Estimated by a model fitted to DFT

Li at a site normally held by Al in the first coordination shell of a single O vacancy in α-Al2O3 was studied in ML-predicted HSE06, where its reaction energy gain for Li_Al(0) + v_O(+2) → Li_Al–v_O(+2) equals 1.29 eV.

Within ML-predicted HSE06, Li on Hf's site next to Na on Hf's site in monoclinic HfO2 is found to have a stabilization energy of the pair in Li_Hf(-1) + Na_Hf(-3) → Li_Hf–Na_Hf(-4) of 0.49 eV.

Within ML-predicted HSE06, the first-neighbour pair formed by the N_i defect and S at a site normally held by N in cubic BN is found to have a binding energy, neutral complex from neutral partners of 3.88 eV.

Gallium replacing an oxygen atom next to strontium in place of one silicon atom in low quartz (SiO2) was studied in ML-estimated HSE06, where its fixed-charge binding energy for Ga_O(+1) + Sr_Si(0) → Ga_O–Sr_Si(+1) equals 6.62 eV.